hexagonal TiB2(10-12) deposited on tetragonal Ga2AsP(100) [zincblende (110)] by ML-r2SCAN+rVV10 (remark: this method failed a lab check) -> work of separation 2.59 J/m²
Pbam Pb3O4(100) on Cmcm VB(001) by ML-r2SCAN+rVV10 (remark: this method failed a lab check) -> work of separation 3.14 J/m²
C15 YNi2(111) deposited on cubic RbHgF3(100) by ML-r2SCAN+rVV10 (remark: this method failed a lab check) -> work of separation 5.04 J/m²
L12 CuAu3(100) deposited on orthorhombic Sb2S3(100) by ML-r2SCAN+rVV10 (remark: this method failed a lab check) -> work of separation 1.04 J/m²
tetragonal Sr2TiO4(001) deposited on tetragonal AgIn5Se8(001) by ML-r2SCAN+rVV10 (remark: this method failed a lab check) -> work of separation 0.55 J/m²
orthorhombic BaB2Se6(001) deposited on orthorhombic GeS(001) by ML-r2SCAN+rVV10 (remark: this method failed a lab check) -> work of separation 0.26 J/m²
4H-CdBr2(0001) [4H polytype] deposited on trigonal CaI2(0001) by ML-r2SCAN+rVV10 (remark: this method failed a lab check) -> work of separation 0.15 J/m²
monoclinic As2Te3(201) deposited on orthorhombic SiSe2(010) by ML-r2SCAN+rVV10 (remark: this method failed a lab check) -> work of separation 0.18 J/m²